Calculated results with some random noise added

crystal, case, functional, binding energy (positive if they attract) (Al_Hf(-1) + v_O(-2) → Al_Hf–v_O(-3)) [eV]
ferroelectric orthorhombic HfO2, Al_Hf-V_O complex, approximate HSE06, 0.08